ML-DFT (r2SCAN) gives the Nb$_3$Lu/a-HfO$_2$ interface (remark: a learned potential made the glass) a work per unit area to separate the interface without relaxation of 3.5 J/m2.